Estimated by a model fitted to DFT

crystal & system & functional & remark & result \\
\hline
monoclinic HfO2 & Y_Hf bound to a nearest-neighbour Hf vacancy carrying total charge -5 & ML-r2SCAN & - & migration barrier 2.69 eV \\
4H-SiC & complex of substitutional Sc on the C site and substitutional F on the C site at nearest-neighbour separation & ML-estimated HSE06 & shallow levels aren't counted & ε(+1/0) referenced to the valence band edge 1.62 eV \\
Si & interstitial vanadium adjacent to interstitial Mn & ML-predicted HSE06 hybrid DFT & - & pair binding energy ((Mn$_{\mathrm{i}}$-vanadium$_{\mathrm{i}}$)$^{2+}$ from Mn$_{\mathrm{i}}^{+}$ + vanadium$_{\mathrm{i}}^{+}$, positive = bound) 0.64 eV \\
monoclinic ZrO2 & V_Zr defect with a single Co interstitial as its nearest neighbour & surrogate HSE06 & - & defect-pair binding energy for v_Zr(-3) + Co_i(+2) → v_Zr–Co_i(-1) 4.26 eV \\